Surrogate-model predictions

| Compound | Symmetry | Case | Method | Remark | Result |
|---|---|---|---|---|---|
| rutile SnO2 | P4_2/mnm, #136 | Li_Sn–Vac_O center | ML-estimated HSE06 | shallow levels aren't counted | (0/-) level relative to the valence band maximum 1.09 eV |
| diamond cubic Si | Fd-3m | interstitial Fe next to interstitial Fe | ML-predicted HSE06 | - | E_bind (EF at midgap, positive if bound) 0.18 eV |
| B1 MgO | - | Sn_Mg–Vac_O center | ML-estimated HSE06 | - | E_bind (neutral defects, positive if bound) 1.4 eV |
| Sc2O3 | Ia-3 | Cl migration by the vacancy mechanism, bixbyite, on O's site, paired with a vacancy of O, charge +1 | surrogate HSE06 | - | migration barrier 3.04 eV |
| rhombohedral LiTaO3 | - | S_i migration, q = -2 | estimated r²SCAN | - | migration barrier 1.26 eV |
| monoclinic HfO2 | P2_1/c, #14 | B_Hf–Sn_Hf center | surrogate HSE06 | - | E_bind ((B_Hf–Sn_Hf)′ from B_Hf′ + Sn_Hf^{×}, positive if bound) 0.27 eV |
| rutile GeO2 | P4_2/mnm, #136 | N_O–Sn_Ge center | estimated HSE06 | - | E_bind ((N_O–Sn_Ge)^{×} from N_O^{×} + Sn_Ge^{×}, positive if bound) -0.12 eV |
| diamond-cubic C | - | Pt_i migration, q = +2 | ML-estimated r²SCAN | - | migration barrier 3.46 eV |
| zinc-blende InP | - | Ti_i migration, q = +3 | surrogate r²SCAN | - | migration barrier 1.64 eV |
| bixbyite In2O3 | Ia-3 | Ca on In's site next to Hf on In's site | ML-predicted HSE06 | - | E_bind (neutral defects, positive if bound) 2.53 eV |
| zinc-blende ZnSe | - | diffusion of the Mn_Zn-Vac_Zn complex, q = 0 | surrogate r²SCAN | - | migration barrier 1.53 eV |
| alpha-quartz SiO2 | P3_221, #154 | H_i–K_i center | ML-HSE06 | shallow levels aren't counted | (2+/0) level relative to the valence band maximum 3.71 eV |
| CaF2 | Fm-3m | Ge on Ca's site next to Zr on Ca's site | surrogate HSE06 | - | E_bind ((Ge_Ca–Zr_Ca)′′ from Ge_Ca′′ + Zr_Ca^{×}, positive if bound) 1.32 eV |
| HfZrO4 | Pc | Sc on Hf's site next to a vacancy of Zr, an ordered alloy | surrogate HSE06 | - | E_bind (EF at midgap, positive if bound) -0.48 eV |
| hexagonal La2O3 | - | diffusion of the As_O-Vac_O complex, q = -1 | estimated r²SCAN | - | migration barrier 2.84 eV |
| monoclinic Ga2O3 | - | Fe_Ga–Cu_i center | ML-HSE06 | shallow levels aren't counted | (2+/+) level relative to the valence band maximum 1.94 eV |
| InGaZnO4 | P2/m, #10 | Cd_Ga–La_In center, ordered alloy phase | ML-predicted HSE06 | - | E_bind (neutral defects, positive if bound) 0.1 eV |
| AlN | P63mc | Fe migration by the vacancy mechanism, wurtzite, on Al's site, paired with a vacancy of Al, charge -4 | ML-predicted r²SCAN | - | migration barrier 2.28 eV |
| TiN | Fm-3m | Mn migration by the vacancy mechanism, rock-salt, on N's site, paired with a vacancy of N | ML-estimated r²SCAN | - | migration barrier 3.79 eV |
| alpha-Al2O3 | R-3c | Be on Al's site next to interstitial Cu | estimated HSE06 | shallow levels aren't counted | (0/2-) level relative to the valence band maximum 7.64 eV |
| sphalerite (ZnS) | - | Be_Zn–Cl_S center | estimated HSE06 | - | E_bind ((Be_Zn–Cl_S)^{•} from Be_Zn^{×} + Cl_S^{•}, positive if bound) 0.2 eV |
| molybdenite (MoS2) | P6_3/mmc, #194 | Ca_Mo–Mg_Mo center | surrogate HSE06 | - | E_bind (EF at the VBM, positive if bound) 1.64 eV |
| garnet Y3Al5O12 | - | Be_i migration, q = +2 | ML-HSE06 | - | migration barrier 0.9 eV |
| monoclinic ZrO2 | P2_1/c, #14 | Fe_Zr–K_Zr center | ML-predicted HSE06 | shallow levels aren't counted | (0/-) level relative to the valence band maximum 1.12 eV |
| ZrSiO4 | I41/amd | Hf on Si's site next to Hf on Si's site | ML-estimated HSE06 | shallow levels aren't counted | (2+/+) level relative to the valence band maximum 0.05 eV |
| wurtzite ZnO | P6_3mc, #186 | Mo_Zn–N_O center | ML-HSE06 | - | E_bind ((Mo_Zn–N_O)^{•} from Mo_Zn^{••} + N_O′, positive if bound) 1.78 eV |
| rutile TiO2 | - | diffusion of the Be_Ti-Vac_Ti complex, q = -6 | estimated r²SCAN | - | migration barrier 1.5 eV |
| 4H-SiC | - | S_C–Se_C center | ML-estimated HSE06 | shallow levels aren't counted | (4+/2+) level relative to the valence band maximum 1.6 eV |
| beta-Si3N4 | P6_3/m, #176 | Ag at the Si position next to an interstitial vanadium atom | estimated HSE06 | - | E_bind ((Ag_Si–vanadium_i)^{×} from Ag_Si′′ + vanadium_i^{••}, positive if bound) 3.52 eV |
| cuprite Cu2O | - | Co_i–N_i center | ML-HSE06 | - | E_bind ((Co_i–N_i)^{•} from Co_i^{•} + N_i^{×}, positive if bound) 1.24 eV |
| zinc-blende AlAs | - | diffusion of the Li_Al-Vac_Al complex, q = -5 | surrogate HSE06 | - | migration barrier 1.72 eV |
| hafnon (HfSiO4) | - | Ga_Hf–Vac_O center | estimated HSE06 | - | E_bind (EF at midgap, positive if bound) 1.05 eV |